Estimates from a network trained on simulations for real and hypothetical materials (not calculations)

Within ML-HSE06 + SOC, the junction between GaSb and GaAs0.125P0.875 grown on GaAs(001) (remark: this method failed a lab check) is found to have a conduction-band offset (second layer minus the first layer) of -0.04 eV. Within ML-HSE06 + SOC, the junction between In0.0625Ga0.9375As0.875P0.125 and ZnS0.625Se0.375 grown on GaAs(110) (remark: this method failed a lab check) is found to have a conduction-band offset (second layer minus the first layer) of 0.02 eV. the junction between GaSb and In0.0625Ga0.9375As grown on InP(001) was studied in ML-HSE06 + SOC (remark: this method failed a lab check), where its conduction-band offset (second layer minus the first layer) equals -0.70 eV. the junction between In0.4375Ga0.5625As0.9375Sb0.0625 and Al0.75Ga0.25Sb grown on InP0.625Sb0.375(001) was studied in ML-HSE06 + SOC (remark: this method failed a lab check), where its conduction-band offset (second layer minus the first layer) equals 1.35 eV. the junction between Al0.875Ga0.125As0.0625Sb0.9375 and In0.6875Al0.3125As0.25P0.75 grown on InAs0.125P0.875(001) was studied in ML-HSE06 + SOC (remark: this method failed a lab check), where its conduction-band offset (second layer minus the first layer) equals -0.36 eV. the junction between Al0.8125Ga0.1875P and In0.625Al0.375P grown on GaP(001) was studied in ML-HSE06 + SOC (remark: this method failed a lab check), where its conduction-band offset (second layer minus the first layer) equals 0.08 eV. Within ML-HSE06 + SOC, the junction between GaP and In0.8125Al0.1875P grown on InP(001) (remark: this method failed a lab check) is found to have a conduction-band offset (second layer minus the first layer) of 0.23 eV. the junction between GaAs and In0.25Al0.25Ga0.5As0.3125P0.6875 grown on GaSb(001) was studied in ML-HSE06 + SOC (remark: this method failed a lab check), where its conduction-band offset (second layer minus the first layer) equals 0.46 eV.